Surrogate-model predictions

Task: estimate the ML-predicted r²SCAN+rVV10 result for I4/m Ti$_5$Se$_4$(110) on a Cmcm YGe(111) substrate.
Answer: work of separation per unit area 1.08 J/m²

Task: estimate the ML-predicted r²SCAN+rVV10 result for the NaCl(110)/Ca(001) interface (remark: this method failed a lab check: a work of adhesion's change between two substrates).
Answer: interface separation energy 0.51 J/m²

Task: estimate the ML-predicted r²SCAN+rVV10 result for Pm$\bar{3}$m LuMg(100) on a Fm$\bar{3}$m AgBr(100) substrate (remark: this method failed a lab check: work of separation).
Answer: work of separation per unit area 2.4 J/m²

Task: estimate the ML-predicted r²SCAN+rVV10 result for Cmcm TiSi2(001) on R-3m RbSmO2(10-11) (remark: this method failed a lab check: work of separation).
Answer: work of separation per unit area 0.93 J/m²

Task: estimate the ML-predicted r²SCAN+rVV10 result for P$\bar{4}$3m Cu$_3$TaSe$_4$(110) on a Pnma SrHfO$_3$(001) substrate.
Answer: work of separation per unit area 0.91 J/m²

Task: estimate the ML-predicted r²SCAN+rVV10 result for Fm$\bar{3}$m Li$_2$Te(110) on a P$\bar{4}$m2 AlInP$_2$(112) [zincblende (110)] substrate.
Answer: work of separation per unit area 0.42 J/m²

Q: What does ML-predicted r²SCAN+rVV10 give for P6$_3$/mmc RhTe(10$\bar{1}$1) on a P6/mmm YSi$_2$(10$\bar{1}$0) substrate?
A: The work of separation per unit area is 2.36 J/m².

Task: estimate the ML-predicted r²SCAN+rVV10 result for R$\bar{3}$m RbTmO$_2$(10$\bar{1}$4) on a Fd$\bar{3}$m Ca$_2$Nb$_2$O$_7$(110) substrate.
Answer: work of separation per unit area 0.97 J/m²

Task: estimate the ML-predicted r²SCAN+rVV10 result for P4/mmm MnPt(001) on a Pm$\bar{3}$m BaSnO$_3$(110) substrate (remark: this method failed a lab check: work of separation).
Answer: work of separation per unit area 2.29 J/m²

Task: estimate the ML-predicted r²SCAN+rVV10 result for I4/mmm In(101) on Pm-3m ScAl3(100).
Answer: work of separation per unit area 1.63 J/m²

Task: estimate the ML-predicted r²SCAN+rVV10 result for C2/c Cu$_6$Sn$_5$(110) on a Fddd TiSi$_2$(010) substrate.
Answer: work of separation per unit area 2.36 J/m²

Task: estimate the ML-predicted r²SCAN+rVV10 result for Imm2 Cu$_2$SnTe$_3$(101) on a P$\bar{6}$2m Pd$_2$Si(0001) substrate.
Answer: work of separation per unit area 1.54 J/m²

Q: What does ML-predicted r²SCAN+rVV10 give for Fm$\bar{3}$m Rh(111) on a Fd$\bar{3}$m LaNi$_2$(110) substrate?
A: The work of separation per unit area is 4.1 J/m².

Task: estimate the ML-predicted r²SCAN+rVV10 result for Pm-3m TiRu(100) on P-3m1 Ta2C(0001).
Answer: work of separation per unit area 5.48 J/m²

Task: estimate the ML-predicted r²SCAN+rVV10 result for Fd$\bar{3}$m LaPt$_2$(110) on a P6$_3$/mcm Hf$_5$Ge$_3$(10$\bar{1}$0) substrate.
Answer: work of separation per unit area 4.08 J/m²

Task: estimate the ML-predicted r²SCAN+rVV10 result for P6$_3$/mmc NbSe$_2$(0001) on a P6$_3$mc AlN(10$\bar{1}$0) substrate (remark: this method failed a lab check: work of separation).
Answer: work of separation per unit area 0.76 J/m²

Q: What does ML-predicted r²SCAN+rVV10 give for P6322 Ni3N(10-11) on I-42d ZnSnSb2(100) (remark: this method failed a lab check: work of separation)?
A: The work of separation per unit area is 2.47 J/m².

Q: What does ML-predicted r²SCAN+rVV10 give for Fm$\bar{3}$m TiN(100) on a P$\bar{4}$m2 AlInAs$_2$(100) [zincblende (110)] substrate (remark: this method failed a lab check: work of separation)?
A: The work of separation per unit area is 0.79 J/m².

Q: What does ML-predicted r²SCAN+rVV10 give for P6$_3$/mmc Mg(0001) on a P6$_3$/mmc MnTe(10$\bar{1}$2) substrate (remark: this method failed a lab check: work of separation)?
A: The work of separation per unit area is 0.83 J/m².

Q: What does ML-predicted r²SCAN+rVV10 give for I$\bar{4}$ Zr$_3$Te(110) on a Cmcm YGe$_3$(010) substrate?
A: The work of separation per unit area is 4.21 J/m².

Task: estimate the ML-predicted r²SCAN+rVV10 result for Pnnm InS(101) on R-3 CaSnF6(01-12).
Answer: work of separation per unit area 0.4 J/m²

Task: estimate the ML-predicted r²SCAN+rVV10 result for Pm-3m TbHg(110) on Immm Sr2PdO3(001) (remark: this method failed a lab check: work of separation).
Answer: work of separation per unit area 1.42 J/m²

Task: estimate the ML-predicted r²SCAN+rVV10 result for Cmce Ga(100) on P-3m1 SrMg2As2(0001) (remark: this method failed a lab check: work of separation).
Answer: work of separation per unit area 1 J/m²

Task: estimate the ML-predicted r²SCAN+rVV10 result for P6$_3$/mmc Mg(0001) on an I4$_1$/a CaWO$_4$(001) substrate (remark: this method failed a lab check: work of separation).
Answer: work of separation per unit area 0.54 J/m²